Surrogate-model predictions

formula; space group; system; functional; remark; result
wurtzite AlN; P63mc; pair made of a tantalum substitutional on aluminum and a zinc substitutional on aluminum; estimated HSE06; shallow levels aren't counted; (0/-) charge transition level above the VBM 4.92 eV
HfO2; Pca21; Sn on Hf's site next to interstitial H; ML-predicted HSE06; -; pairing energy for Sn_Hf^0 + H_i^- ⇌ (Sn_Hf–H_i)^- (> 0 is attractive) 0.43 eV